Surrogate-model predictions

- 2H-WS2 [P63/mmc], K on W's site next to Mo on W's site: ML-estimated HSE06 binding energy (positive if they attract) (K_W(-3) + Mo_W(0) → K_W–Mo_W(-3)) -0.15 eV
- hexagonal La2O3 [P-3m1], Ga on La's site next to Si on O's site: estimated HSE06 binding energy (positive if they attract) (Fermi level at mid-gap) 2.13 eV
- 2H-WSe2, Fe on W's site next to La on W's site: ML-HSE06 charge-conserving binding energy for Fe_W(0) + La_W(-2) → Fe_W–La_W(-2) 0.28 eV
- Hf0.5Zr0.5O2 in hafnia's polar orthorhombic form, with Hf and Zr in alternate (001) planes, Hf substituting for O and the Sb-on-Hf substitution side by side: ML-predicted HSE06 equilibrium binding energy at the host's own trapped hole's level -0.57 eV
- zinc-blende InP, complex of a single C atom replacing P and substitutional Ge on the In site at nearest-neighbour separation: surrogate HSE06 binding energy evaluated at the valence band's top 0.47 eV
- InGaZnO4 [P2/m], one Al atom in place of a host In atom next to a single H interstitial, an ordered alloy: ML-predicted HSE06 complex binding energy with E_F at mid-gap 0.19 eV
- SiC [F-43m], interstitially diffusing F with charge +1, 3C: ML-estimated HSE06 kinetic barrier to long-range diffusion 2.79 eV
- zinc-blende AlAs, vacancy of As next to interstitial Cr: surrogate HSE06 (remark: shallow levels aren't counted) depth of the +1/0 level below the CBM 1 eV